Surrogate-model predictions

Compound & Theory & Remark & Work of separation [J/m²] \\
\hline
ZnSe2(110) on a Na2Te(110) substrate & ML-estimated r²SCAN+rVV10 & - & 0.61 \\
AlB2-type YSi2(10-10) on a β-W(100) substrate & ML-estimated r²SCAN+rVV10 & - & 4.18 \\
BaSiO3(001) on a KInTe2(110) substrate & ML-estimated r²SCAN+rVV10 & - & 0.29 \\
I41/amd TbVO4(100) on P21/c NdPO4(001) & ML-estimated r²SCAN+rVV10 & - & 1.32 \\
MnPt(101) on a Sc2Si2O7(110) substrate & ML-estimated r²SCAN+rVV10 & this method failed a lab check: work of separation & 0.91 \\
TaGe2(0001) on a NiSi(001) substrate & ML-estimated r²SCAN+rVV10 & - & 2.74 \\
YCu5(0001) on a trigonal GeO2(10-10) substrate & ML-estimated r²SCAN+rVV10 & this method failed a lab check: work of separation & 3.15 \\
LuRh2(110) on a Mn3Ga(001) substrate & ML-estimated r²SCAN+rVV10 & - & 3.86 \\
HoN(100) on a Bi2OS2(001) substrate & ML-estimated r²SCAN+rVV10 & - & 0.65 \\
MnAs(10-10) on a TbHg(100) substrate & ML-estimated r²SCAN+rVV10 & - & 2.88 \\
NbB2(10-11) on a ScSi(111) substrate & ML-estimated r²SCAN+rVV10 & - & 2.79 \\
YRh2(111) on a Ti3O(10-10) substrate & ML-estimated r²SCAN+rVV10 & - & 3.69 \\
Ni3C(11-23) on an YbHg(111) substrate & ML-estimated r²SCAN+rVV10 & - & 2.7 \\
PdCu3(110) on an YF3(010) substrate & ML-estimated r²SCAN+rVV10 & this method failed a lab check: work of separation & 0.51 \\
B-ended AlB2(0001) (aluminium diboride type) covered by Sb(0001) & ML-estimated r²SCAN+rVV10 & this method has passed no lab check, and failed one on pairs that react & 0.51 \\
Pd4S(001) on a Fe2B(001) substrate & ML-estimated r²SCAN+rVV10 & - & 4.4 \\
Pnma Ru2Si(001) on P63/mmc PtSn(10-11) & ML-estimated r²SCAN+rVV10 & - & 3.24 \\
MnPS3(001) on a 6H SiC(0001)A substrate & ML-estimated r²SCAN+rVV10 & - & 1.27 \\
Co2B(101) on a SiB3(110) substrate & ML-estimated r²SCAN+rVV10 & this method failed a lab check: work of separation & 3.57 \\
P-6m2 NbN(10-10) on Fm-3m Au(111) & ML-estimated r²SCAN+rVV10 & - & 1.42 \\
ZrPtGe(100) on a HfSiO4(101) substrate & ML-estimated r²SCAN+rVV10 & this method failed a lab check: work of separation & 2.25 \\
Ga4GeO8(001) on a Cu2CdSnTe4(103) substrate & ML-estimated r²SCAN+rVV10 & - & 0.58 \\
Ru(0001) on a Ni3N(11-21) substrate & ML-estimated r²SCAN+rVV10 & - & 4.57 \\
LaSe(100) on a Lu(10-10) substrate & ML-estimated r²SCAN+rVV10 & - & 1.46 \\